Surrogate-model predictions

Crystal; Space group; Case; Method; Charge-neutral pair binding energy [eV]
4H-SiC; P63mc; Ag on Si's site next to Cr on Si's site; ML-estimated HSE06; 0.61